Surrogate-model predictions

BAs (space group F-43m), Hf migration by the vacancy mechanism, zinc-blende, on B's site, paired with a vacancy of B, charge -2
functional: ML-r2SCAN
migration energy: 3.72 eV

4H-SiC, Pd_C substitution beside a Li_Si substitution
functional: estimated HSE06
fixed-charge binding energy for Li_Si(-1) + Pd_C(0) → Li_Si–Pd_C(-1): 3.74 eV

MoS2, O_i in the -2 charge state, bulk 2H
functional: estimated r2SCAN
activation energy for migration: 1.59 eV

rock-salt MgO, F occupying one O site with substitutional As on the O site as its nearest neighbour
functional: ML-predicted HSE06
binding energy of the +1 complex: 0.26 eV